Learned estimates of DFT results for possibly hypothetical materials.

1. hexagonal LaZn$_5$ (10$\bar{1}$0) with a tetragonal YSi$_2$ (001) overlayer, coincidence cell 2: ML-r2SCAN+rVV10 contact potential difference Φ(YSi$_2$) − Φ(LaZn$_5$) 0.6 eV
2. cubic LuS (100) with a tetragonal Pd$_4$Se (110) overlayer: ML-r2SCAN+rVV10 contact potential difference Φ(Pd$_4$Se) − Φ(LuS) 2.3 eV
3. P6/mmm LaCu2(10-11) on I4/mmm Hf3Te2(001): ML-r2SCAN+rVV10 contact potential difference Φ(LaCu$_2$) − Φ(Hf$_3$Te$_2$) -1.1 eV
4. TiSi$_2$ (010) (Cmcm) with a cubic PtIn$_2$ (111) overlayer: ML-r2SCAN+rVV10 contact potential difference Φ(PtIn$_2$) − Φ(TiSi$_2$) 0.3 eV
5. cubic CoSi (110) with a tetragonal ZrAl$_3$ (101) overlayer: ML-r2SCAN+rVV10 contact potential difference Φ(ZrAl$_3$) − Φ(CoSi) -0.8 eV
6. Pnma NiSi(011) on R-3m MoB2(10-14): ML-r2SCAN+rVV10 contact potential difference Φ(NiSi) − Φ(MoB$_2$) 0.0 eV
7. cubic HfN (100) with a cubic Al (111) overlayer: ML-r2SCAN+rVV10 contact potential difference Φ(Al) − Φ(HfN) 2.0 eV
8. cubic LaZn (110) with a tetragonal Ir$_3$Si (001) overlayer: ML-r2SCAN+rVV10 contact potential difference Φ(Ir$_3$Si) − Φ(LaZn) 2.2 eV
9. hexagonal Tl (0001) with a cubic LaS (100) overlayer, coincidence cell 4: ML-r2SCAN+rVV10 contact potential difference Φ(LaS) − Φ(Tl) -1.5 eV
10. Pnma NiGe(101) on P-421c Pd4Se(001): ML-r2SCAN+rVV10 contact potential difference Φ(NiGe) − Φ(Pd$_4$Se) 0.1 eV
11. P21/m MoTe2(001) on I4/mmm HfH2(112): ML-r2SCAN+rVV10 contact potential difference Φ(MoTe$_2$) − Φ(HfH$_2$) 1.5 eV
12. hexagonal Ti (0001) with a tetragonal NbPd$_3$ (001) overlayer, coincidence cell 4: ML-r2SCAN+rVV10 contact potential difference Φ(NbPd$_3$) − Φ(Ti) 0.1 eV
13. P6/mmm AlB2(0001) on Pm-3m ScAl3(111): ML-r2SCAN+rVV10 contact potential difference Φ(AlB$_2$) − Φ(ScAl$_3$) 1.6 eV
14. tetragonal CuAl$_2$ (110) with a cubic SrMg (100) overlayer: ML-r2SCAN+rVV10 contact potential difference Φ(SrMg) − Φ(CuAl$_2$) -1.2 eV
15. monoclinic NbTe$_2$ (20$\bar{1}$) with a tetragonal RuO$_2$ (100) overlayer: ML-r2SCAN+rVV10 contact potential difference Φ(RuO$_2$) − Φ(NbTe$_2$) 0.8 eV
16. P4/mmm FePt(001) on Fm-3m ScSe(100): ML-r2SCAN+rVV10 contact potential difference Φ(FePt) − Φ(ScSe) 1.8 eV
17. cubic NiMnSb (111) with a cubic Au (111) overlayer: ML-r2SCAN+rVV10 contact potential difference Φ(Au) − Φ(NiMnSb) 1.5 eV
18. trigonal TiSe$_2$ (0001) with a hexagonal RhTe (10$\bar{1}$1) overlayer: ML-r2SCAN+rVV10 contact potential difference Φ(RhTe) − Φ(TiSe$_2$) -0.8 eV
19. tetragonal Sr$_2$Nb$_5$O$_9$ (001) with a cubic Ta (110) overlayer: ML-r2SCAN+rVV10 contact potential difference Φ(Ta) − Φ(Sr$_2$Nb$_5$O$_9$) 2.0 eV
20. hexagonal Ti (10$\bar{1}$1) with a cubic NiMnSb (110) overlayer, coincidence cell 4: ML-r2SCAN+rVV10 contact potential difference Φ(NiMnSb) − Φ(Ti) 0.5 eV
21. orthorhombic NbB (010) with a cubic NiMnSb (100) overlayer, coincidence cell 2: ML-r2SCAN+rVV10 contact potential difference Φ(NiMnSb) − Φ(NbB) 0.0 eV
22. tetragonal NbAs (001) with a tetragonal MoSi$_2$ (110) overlayer, coincidence cell 2: ML-r2SCAN+rVV10 contact potential difference Φ(MoSi$_2$) − Φ(NbAs) 0.1 eV
23. trigonal ZrTe$_2$ (0001) with a tetragonal Sn (100) overlayer: ML-r2SCAN+rVV10 contact potential difference Φ(Sn) − Φ(ZrTe$_2$) -0.9 eV
24. cubic Cu (111) with a cubic HoS (100) overlayer, coincidence cell 2: ML-r2SCAN+rVV10 contact potential difference Φ(HoS) − Φ(Cu) -2.5 eV